Values estimated by a neural network.

We ran ML-r²SCAN on RbClF₂ [R3̄m, rhombohedral] and found that its effective mass of electrons in the (001) plane is 2.39 m_e.

When ZnHf2(PO4)3 [I-42m] is calculated with ML-r2SCAN+U shifted to the HSE06 gap, the refractive index for 589 nm light polarised normal to the c axis is 1.73.